Calculated results with some random noise added

approximate r²SCAN predicts that Fe_{i} diffusion in Al2O3 (space group #167) (corundum, 3+ charge state, unpaired electrons: 1) (remark: 1 of the search's elastic bands or relaxations gave no result, which could hide a lower path; If the spin changes on the way, to 3 unpaired electrons, the barrier in r2SCAN in the smaller cell could be as low as 3.35 eV; If the spin changes on the way, to 5 unpaired electrons, the barrier in r2SCAN could be as low as 2.87 eV; In HSE06 the form with 5 unpaired electrons is 0.38 eV lower, and its own barrier is 2.80 eV) has a migration barrier (along [0 0 1]) of 3.33 eV.